Surrogate-model predictions

* F-43m GaP(110) on Pm-3m K3AuO(110): ML-predicted r2SCAN+rVV10 work of separation 0.5 J/m²